Formula	Symmetry	Method	Remark	Result
C12H14AgN7O3	C2/c	ML-r²SCAN+rVV10	-	energy separation between the two lowest conduction bands 0.00 eV
LiSrVO4	I-4	ML-r²SCAN shifted to the HSE06 gap	-	Abbe's number 30.9
Te-Se-As-Al glass (31 at.% Se, 15 at.% As and 14 at.% Al, balance Te)	-	ML-r²SCAN+rVV10	a learned potential made the glass	mean nearest-neighbour bond distance 2.536 Å
Ga10Ir3O18(O2)	C2	ML-GGA-PBEsol	-	magnetic polarization J 0.020 T